Surrogate-model predictions

ZrB₂(0001) (P6/mmm) on TaC(100) (Fm3̄m) by estimated r2SCAN+rVV10 => W_sep 3.79 J/m^2